| Formula | Symmetry | Case | Functional | Remark | Result |
|---|---|---|---|---|---|
| amorphous Si57Ge34B9 oxide | - | - | ML-r2SCAN | a learned potential made the glass | static dielectric constant ε0 4.3 |
| P-3m1 Ge2Sb2Te5(0001) with a P6_3/mmc Ti2AlN(0001) overlayer | - | - | ML-r2SCAN+rVV10 | this method failed a lab check | ideal work of separation (W_sep) 2.3 J m⁻² |
| NiB/CdZnTe2(001) Schottky contact | - | - | ML-r2SCAN with HSE06 band edges | this method failed a lab check | φBn 0.7 eV |
| amorphous HfSiO4/crystalline IrSnN2 interface | - | - | ML-r2SCAN | a learned potential made the glass | W_sep (unrelaxed) 0.8 J m⁻² |
| Zn2Ga7Ni12Rh9 (11-20) surface | #160 | - | an ML model of the study of adsorption in HSE06 (starting from r2SCAN's structures) | - | HSE06 adsorption energy of F -0.4 eV |
| Ra2Cu2IrO6 | R-3m | (21-37) surface | ML-r2SCAN | - | vacuum work function 3.5 eV |
| ScMg2Au2 (011) surface | #59 | - | ML-r2SCAN | - | specific surface energy 1.1 J m⁻² |
| Ti2(PO4)2(SeO4) | Cc | - | ML-r2SCAN | - | hole mass 5 m_e |
| ScAg4/Si(100) Schottky contact, with interfacial H | - | - | ML-r2SCAN | - | specific interface energy γi 0.6 J m⁻² |
| Tl2Sb2AsPO10 (110) surface | #3 | - | ML-r2SCAN+rVV10 | - | specific surface energy 0.7 J m⁻² |
| F-43m GaSb(110)/Pmn2_1 AgCu2PS4(110) heterojunction | - | - | ML-r2SCAN+rVV10 with HSE06 band edges | - | hole barrier from GaSb into AgCu2PS4 1.1 eV |
| Cs2Ba4Sr3Cd6Te14 | #123 | - | ML-r2SCAN+rVV10 | - | ΔHf -1.4 eV atom⁻¹ |